None of the values below was calculated or measured; each is a machine-learned estimate of what the named method would yield. Some random noise has been added.

According to estimated r²SCAN, the energy of segregation (dopant at the optimal interface site minus dopant in the semiconductor) for one C atom in an interstitial position at the AuSn/Si(100) interface (remark: an idealized interface) equals -1.8 eV.
When a substitutional Be atom at the buried interface of Au$_{3}$Cu-covered Si(100) (remark: an idealized interface) is treated with estimated r²SCAN, the segregation energy (dopant energy at the best interface site minus that inside the semiconductor) is -1.57 eV.
Within the estimated r²SCAN approximation, the segregation energy per dopant atom for WB$_{2}$ on Si(111) with interstitial Cl at the interface (remark: an idealized interface) takes the value about -2.8 eV.
Evaluating the interface segregation energy (referenced to the dopant inside the semiconductor, negative if the best interface site attracts it) for B on a host lattice site sitting between the NiSi$_{2}$ film and the Ge(100) surface (remark: an idealized interface) with estimated r²SCAN gives -1.30 eV.
Method: estimated HSE06; property: complex binding energy (energy released on pairing) for neutral pair from neutral constituents; structure: a pair made of a substitutional Ni impurity at the Ge site and the Ta interstitial in zinc-blende SiGe (#216, an ordered alloy); value: 2.47 eV.
Estimated HSE06 puts the association energy for neutral defects (positive = bound) for a nearest-neighbor Nb(i)–O(i) pair in diamond cubic elemental silicon at 0.55 eV.
Next is the Mo_Al–Co_i center in alpha-aluminum oxide, where estimated HSE06 puts the binding energy (positive if they attract) (between neutral defects) at about 2.2 eV.
With the estimated r2SCAN+rVV10 functional, the relaxed work of separation (cost per unit area of detaching the film, with the impurity on the more favourable face) for a layer of Au(111) on a substrate of AlF$_{3}$(01$\bar{1}$2) with Cl at an areal density of 12.5 nm^-2 sandwiched between them (remark: this method failed a lab check: a work of adhesion's change between two substrates) works out to 0.5 J/m2.
For a vacancy decorated with one B and two Zn on adjacent substitutional sites in Si (remark: all defects neutral), we find the estimated HSE06 total cluster binding energy to be about 3.9 eV.
Estimated r²SCAN | an interface holding a sheet density of 3.1e14 C atoms per cm² between Ba(110) and MgSiN$_{2}$(100) (remark: not checked against measurements) | work of separation | 1.4 J/m2
When the W(110)/HfC(001) interface after the addition of 5.8 atoms of H per square nanometre (remark: this method has passed no lab check, and failed one on pairs that react) is treated with estimated r2SCAN+rVV10, the impurity-modified work of separation is 2.7 J/m2.
We report the estimated r²SCAN relaxed work of separation (cost per unit area of detaching the film, with the impurity on the more favourable face) for a layer of In(101) on a substrate of SrMoO$_{3}$(110) with 7.2 atoms/nm² of O sandwiched between them (remark: not checked against measurements) as 1.4 J/m2.
Here the relaxed separation energy per unit area for an overlayer of Ag(001) on rock salt-type TaN(110) with B at 0.90 monolayer coverage at the buried interface (remark: not checked against measurements) is given by estimated r²SCAN as 1.55 J/m2.
For one Sb atom in place of a host Ge atom at an interface site in the amorphous PrYO$_{3}$/Ge(100) stack (remark: an idealized interface; a learned potential made the glass), the interface segregation energy (lowest-energy interface site minus semiconductor bulk site) at the estimated r²SCAN level of theory is -0.4 eV.
The estimated HSE06 value of the binding energy (positive if they attract) (between neutral defects) for N on As's site next to interstitial Ti in cubic BAs (F-43m) is about 2.0 eV.
Going by estimated HSE06, the complex binding energy (positive means attraction) for neutral pair from neutral constituents for the Ag_Si–Al_Ge complex in zinc-blende Si₀.₅Ge₀.₅ (an ordered alloy) should be 0.6 eV.
Here the binding energy of the complex (neutral defects, positive if bound) for a Ge vacancy adjacent to N in an interstitial position in zinc blende SiGe (modeled as an ordered alloy) is given by estimated HSE06 as 2.8 eV.
As for a pair made of bromine incorporated on the oxygen sublattice and the silver interstitial (Br_O–Ag_i) in wurtzite ZnO (P63mc, hexagonal), the association energy (> 0 is attractive) for neutral defects with estimated HSE06 comes out at about -0.5 eV.
